# ML estimates for known or invented materials (not simulated directly)

1. film of lead (111) on lithium tantalate (10−10): ML-r2SCAN+rVV10 (remark: this method failed a lab check) separation work 0.3 J/m²